Compound	Space group	Functional	Remark	Maximum zone-center phonon frequency (no LO-TO splitting) [1/cm]
rhombohedral Ga2TeSe	No. 160	ML-r2SCAN	without LO-TO splitting	278